Approximate values from a learned model for real and hypothetical materials.

At the ML-DFT-HSE06 level, Pb2MgSe3 (space group P-3m1) shows a high-frequency dielectric constant ε∞ of 11.3.
According to ML-DFT-r2SCAN, Cs3Au2F (space group P1) has a high-frequency dielectric constant ε∞ of 4.18.
At the ML-PBEsol+U level, Sr3ZnSiO6 (space group C2/c) shows a high-frequency dielectric constant ε∞ of 3.60.
At the ML-DFT-HSE06 level, Fr2CuCl4 (space group Pnma) shows a high-frequency dielectric constant ε∞ of 2.86.
At the ML-DFT-HSE06 level, K6Li2Cr6Cd3Pb3O28 (space group P21/c) shows a high-frequency dielectric constant ε∞ of 3.44.
At the ML-DFT-r2SCAN level, Sr4Zr3O10 (space group I4/mmm) shows a high-frequency dielectric constant ε∞ of 4.03.
At the ML-r²SCANh level, magnesium thiogallate (space group Aea2) shows a high-frequency dielectric constant ε∞ of 4.67.
According to ML-DFT-HSE06, Rb2MoCl6 (space group P-62c) has a high-frequency dielectric constant ε∞ of 3.06.
According to ML-DFT-HSE06, Mg2CdTeO6 (space group R3) has a high-frequency dielectric constant ε∞ of 3.49.
At the ML-DFT-r2SCAN level, Bi17Sc6GaO36 (space group P1) shows a clamped-ion permittivity ε∞ computed with the r2SCAN functional of 5.33.
At the ML-DFT-HSE06 level, Ca4PS2Cl (space group I4/mmm) shows a high-frequency dielectric constant ε∞ of 4.86.
According to ML-DFT-r2SCAN, Sr2Mg2As2O (space group I4/mmm) has a high-frequency dielectric constant ε∞ of 7.14.
According to ML-r²SCAN+U and PBEsol+U, Mg3TiW2O9 (space group C2) has a high-frequency dielectric constant ε∞ of 5.96.
According to ML-r²SCAN+U and HSE06, V2MoTiO6 (space group P1) has a high-frequency dielectric constant ε∞ of 6.79.
According to ML-DFT-HSE06, Ba6Sr2CaMg3Se12 (space group P-3) has a high-frequency dielectric constant ε∞ of 4.74.
At the ML-DFT-r2SCAN level, Lu6Ti10Bi4O35 (space group P1) shows a clamped-ion permittivity ε∞ computed with the r2SCAN functional of 5.49.